# A fitted model's guesses for materials that may not exist (not simulated directly)

When amorphous Si51Al37B12 oxide is calculated with ML-r²SCAN+rVV10 (remark: a learned potential made the glass), the elastic modulus is 74 GPa.

When Hf2AlMo2N5 in P4/nmm is calculated with ML-PBEsol with spin–orbit coupling, the room-temperature resistivity is 30.1 uOhm cm.

When an O vacancy (V(O)) in olivine Mg2GeO4 is calculated with ML-r²SCAN with HSE06 band edges (remark: further charges may be stable), the charge-state transition level (+1/0) referenced to the VBM is 2.41 eV.

We ran ML-r2SCAN on a (01-14) slab of Mo9O2Br4 in P-3c1, No. 165 and found that its surface energy is 0.16 J/m^2.